Machine-learning estimates, not calculations

[ML-r2SCAN+rVV10] hexagonal Cr2AlC(0001) covered by L12 TmIn3(100): interface separation energy = 3.5 J/m2
[ML-r2SCAN+rVV10] hexagonal PtSb(10-11) covered by cubic NbO(100): interface separation energy = 3.3 J/m2
[ML-r2SCAN+rVV10] tetragonal AlGaAs2(001) [zincblende (100)] covered by tetragonal Ba2Nb5O9(001) (remark: this method failed a lab check: work of separation): interface separation energy = 1.3 J/m2
[ML-r2SCAN+rVV10] rutile-type IrO2(101) covered by cubic TiIr3(111): interface separation energy = 3.7 J/m2